Compound & Theory & Predicted energy gap of Ge [eV] \\
\hline
Ge/Mg0.75Hg0.25S heterojunction on a (110) Zn0.6875Cd0.3125Se substrate & ML-HSE06+SOC & 0.36 \\